Surrogate-model predictions:

With ML-r2SCAN with HSE06 band edges, we obtain for a boron interstitial defect (B_i) in RhSbAs [P2_1/c] (optimal growth conditions for forming the defect) (remark: further charges may be stable) a defect formation energy E^f for a mid-gap Fermi level of 3.40 eV.